Estimates for ideal, clean interfaces

formula & method & remark & work of separation [J/m²] \\
\hline
Pd(111)–CdF$_2$(110) interface & surrogate r2SCAN+rVV10 & this method failed a lab check: a work of adhesion's change between two substrates & 1.1 \\
ScSi(010) (Cmcm) on Y$_6$WO$_{12}$(11-20) (R-3) & surrogate r2SCAN+rVV10 & this method failed a lab check: work of separation & 1.15 \\